Predictions of a model fitted to DFT for materials that may not exist (not first-principles results)

ML-r2SCAN+rVV10 predicts that amorphous 75.4Nb<sub>2</sub>O<sub>5</sub>·24.6ZrO<sub>2</sub> (remark: a learned potential made the glass) has a ΔE<sub>f</sub> of -2.94 eV/atom. ML-r2SCAN+rVV10 predicts that the (010) face of SnNa<sub>3</sub>Cl<sub>7</sub> in Cm has a surface energy per unit area of 0.23 J/m². ML-r2SCAN+rVV10 predicts that cadmium(10-10)/single-layer germanium monosulfide has an unrelaxed work of separation W<sub>sep</sub> of 0.50 J/m². ML-r2SCAN+rVV10 predicts that amorphous Zr<sub>0.77</sub>Hf<sub>0.23</sub>O<sub>1.286</sub>N<sub>0.476</sub> (remark: a learned potential made the glass) has a tensile modulus of 151 GPa. ML-r2SCAN meta-GGA gives GaNi<sub>2</sub>Dy<sub>6</sub> in Immm a ħω_p of 1.73 eV. ML-r2SCAN meta-GGA gives In<sub>4</sub>Mg<sub>4</sub>Te<sub>3</sub>S<sub>7</sub> in Pc a m<sub>h</sub>* of 1.06 m_0. ML-r2SCAN meta-GGA predicts that MgCu<sub>2</sub>K<sub>3</sub>F<sub>9</sub> in P4/nbm (temperature: 300 K) has an isotopically pure lattice thermal conductivity of 1.76 W/mK. ML-DD-RSH-CAM gives Ta on Mo's site in Tl2MoSe4 in C2 (remark: further charges may be stable) a trap level E<sub>t</sub> − E<sub>v</sub> (-1/0) of 0.21 eV. ML-r2SCAN+U predicts that NiCu<sub>2</sub>AsO<sub>6</sub> in C2/c (remark: without LO-TO splitting) has a highest phonon wavenumber at q = 0 (without LO–TO splitting) of 724 cm^-1. ML-HSE06 on a learned potential's paths predicts that strontium diffusion via vacancies in SrSiO<sub>3</sub> in Pnma (ion charge: 2, path: the easiest) has a migration energy of 2.46 eV. ML-r2SCAN+rVV10 with HSE06 band edges predicts that a substitutional antimony impurity at the tellurium site (SbTe) in Tl<sub>2</sub>TeCl<sub>6</sub> in Fm-3m (remark: further charges may be stable) has a trap level E<sub>t</sub> − E<sub>v</sub> (0/+1) of 1.39 eV. an ML model of the study of adsorption in HSE06 (starting from r2SCAN's structures) gives the (111) face of BeTi<sub>4</sub>B<sub>2</sub> in P2<sub>1</sub>/c a H adsorption energy (HSE06) of -1.36 eV. ML-r2SCAN with HSE06's shift gives amorphous Sb8Se75S17 (remark: a learned potential made the glass; this method failed a lab check) a predicted optical band gap (Tauc) of 1.42 eV. ML-r2SCAN+rVV10 predicts that the (01-12) face of GeSb<sub>2</sub>O<sub>4</sub> in R-3m (from the bulk band edges) has a valence band maximum below the vacuum level of 5.04 eV. ML-HSE06 hybrid DFT predicts that M-TaSmO<sub>4</sub> (remark: 4f levels left out) has a predicted band-gap energy of 5.72 eV. an ML model of a learned potential predicts that amorphous 94.2SiO<sub>2</sub>·4.2Al<sub>2</sub>O<sub>3</sub>·1.6Y<sub>2</sub>O<sub>3</sub> has a mass per unit volume of 2.28 g/cm³.